| Compound | Space group | Functional | Remark | Result |
|---|---|---|---|---|
| Co2PdO | Ima2 | ML-DFT-HSE06 | - | predicted energy gap 0.0 eV |
| NdB6(111)/CdP2(010) | - | ML-r2SCAN+rVV10 | this method failed a lab check | ideal work of separation 0.8 J/m2 |